Machine-learning estimates, not calculations

formula; case; method; result
polar orthorhombic HfO2; extra Be atom between lattice sites in the first coordination shell of the Mn_Hf substitutional defect; ML-estimated HSE06; energy lowering upon pairing, Mn_Hf(-3) + Be_i(-2) → Mn_Hf–Be_i(-5) -0.14 eV
silicon; nearest-neighbor pair of Pd substituting for Si and an Ag_Si substitution; ML-HSE06; energy released by the reaction Ag_Si(-1) + Pd_Si(0) → Ag_Si–Pd_Si(-1) 1.75 eV